Cs4Tl2Ti2O7 (111) (#14) / ML-r2SCAN / ionization potential 3.6 eV